# Surrogate-model predictions for possibly hypothetical materials (not first-principles results)

C12H9ClN2O4S in Cc by ML-r2SCAN+rVV10 → K0 13.9 GPa
Hf2GaSnPt6 in R-3m by ML-r2SCAN+rVV10 → K0 194 GPa
Zr4In in Imma by ML-r²SCAN → K0 95 GPa
C16H20CaO12P2 in P-1 by ML-r2SCAN+rVV10 → K0 21.4 GPa